| Formula | Functional | Remark | Metal gate effective work function [eV] |
|---|---|---|---|
| ZrO₂ covered by crystalline Ag₃Lu | ML-DFT-r2SCAN | a learned potential made the glass; this method failed a lab check | 3.6 |
| SiO₂ covered by Zr₃Nb | ML-DFT-r2SCAN | a learned potential made the glass; this method failed a lab check | 3.7 |
| crystalline MoTc on amorphous ZrO2 with 2 O/nm² between them | ML-DFT-r2SCAN | a learned potential made the glass; this method failed a lab check | 4.2 |
| Al₂O₃ covered by largely disordered AlNb | ML-DFT-r2SCAN | a learned potential made the glass; this method failed a lab check | 3.8 |